These calculated values have been blurred a little, so none is exact

{"formula": "monoclinic HfO2", "sg": "P21/c", "case": "Sn on Hf's site next to Zr on Hf's site", "xc": "approximate HSE06", "binding energy (positive if they attract) (Sn_Hf(0) + Zr_Hf(0) → Sn_Hf–Zr_Hf(0)) [eV]": -0.02}